Machine-learning estimates, not calculations

According to ML-predicted r2SCAN+rVV10, Fm-3m Co2MnGe(110) on Fm-3m Fe3Si(110) has an ideal work of separation (W_sep) of 5 J/m².
According to ML-predicted r2SCAN+rVV10, P-3m1 Co2AlSi2(01-11) on Fd-3m ScNi2(110) has an ideal work of separation (W_sep) of 3.8 J/m².
According to ML-predicted r2SCAN+rVV10, P41212 Ti5Si4(101) on Fm-3m CaO(100) (remark: this method failed a lab check: work of separation) has an ideal work of separation (W_sep) of 0.9 J/m².
At the ML-predicted r2SCAN+rVV10 level, Ag3PO4(100) covered by Ag(110) (remark: this method failed a lab check: work of separation) shows an ideal work of separation (W_sep) of 1.5 J/m².